Approximate values from a learned model for possibly hypothetical materials.

When KSeF6 (space group R-3m, no. 166) is calculated with ML-DFT-r2SCAN, the mh is 13.3 m₀. We ran ML-DFT-r2SCAN on La(CN2)F (space group P21/m) and found that its mh is 1.30 m₀.